Within ML-r2SCAN with HSE06 band edges, interstitial O in BaAl2O(BO3)2 (space group R32) (remark: further charges may be stable) is found to have a (+1/0) level relative to the valence band maximum of 0.87 eV.